Surrogate-model predictions

NiSi₂(110) [Fm3̄m] on top of Ti₃InN(100) [Pm3̄m]
functional: ML-estimated r²SCAN+rVV10
W_sep: 2.93 J m-2

film of Pt₃Sn(111) on rock salt-type HfC(110)
functional: ML-estimated r²SCAN+rVV10
remark: this method has passed no lab check, and failed one on pairs that react
W_sep: 4.09 J m-2

I4/mmm TiH2(101) on Fd-3m LaRu2(110)
functional: ML-estimated r²SCAN+rVV10
W_sep: 2.98 J m-2

film of Ni(001) on niobium monoxide-type NbO(110)
functional: ML-estimated r²SCAN+rVV10
remark: this method has passed no lab check, and failed one on pairs that react
W_sep: 3.81 J m-2

Nb(110) [Im3̄m] on top of ScAlO₃(100) [Pnma]
functional: ML-estimated r²SCAN+rVV10
remark: this method failed a lab check: work of separation
W_sep: 2.14 J m-2

In(101) [I4/mmm] on top of AcH₂(110) [Fm3̄m]
functional: ML-estimated r²SCAN+rVV10
W_sep: 1.29 J m-2

LaMg(110) [Pm3̄m] on top of Mg₂Si(111) [Fm3̄m]
functional: ML-estimated r²SCAN+rVV10
remark: this method failed a lab check: work of separation
W_sep: 1.32 J m-2

CaZrO₃(010) [Pnma] on top of PbTiO₃(110) [Pm3̄m]
functional: ML-estimated r²SCAN+rVV10
W_sep: 1.74 J m-2

MnPt(110) [P4/mmm] on top of W₂B(211) [I4/mcm]
functional: ML-estimated r²SCAN+rVV10
W_sep: 4.29 J m-2

SnWO₄(010) [Pnna] on top of MgPSe₃(0001) [R3̄]
functional: ML-estimated r²SCAN+rVV10
W_sep: 0.18 J m-2

film of Ce(001) on FeB-type TiB(210)
functional: ML-estimated r²SCAN+rVV10
remark: this method has passed no lab check, and failed one on pairs that react
W_sep: 3 J m-2

LuPd(110) [Pm3̄m] on top of MgTi₂O₅(110) [Cmcm]
functional: ML-estimated r²SCAN+rVV10
remark: this method failed a lab check: work of separation
W_sep: 1.67 J m-2